Q: What does ML-r2SCAN+rVV10 shifted to the HSE06 gap give for tetragonal cesium zirconium telluride (Cs$_{4}$ZrTe$_{4}$) (space group P4$_{2}$/nmc)?
A: The energy at which direct absorption first reaches 1 per micrometre is 3.1 eV.

Q: What does ML-r2SCAN shifted to the HSE06 gap give for monoclinic Na$_{2}$W$_{2}$O$_{11}$Se$_{2}$ (space group C2/c)?
A: The energy at which direct absorption first reaches 1 per micrometre is 4.4 eV.

Q: What does ML-r2SCAN+rVV10 shifted to the HSE06 gap give for monoclinic AsGeO$_{3}$ (space group C2/m)?
A: The energy at which direct absorption first reaches 1 per micrometre is 4.0 eV.

Task: estimate the ML-r2SCAN+rVV10 shifted to the HSE06 gap result for orthorhombic FBr (space group Cmcm).
Answer: energy at which direct absorption first reaches 1 per micrometre 3.7 eV